Y2Pt3CuB4 (space group #115) was studied in ML-DFT-r2SCAN, where its incompressibility equals 185 GPa.
IrGa5 (space group #189) was studied in ML-DFT-r2SCAN, where its incompressibility equals 112 GPa.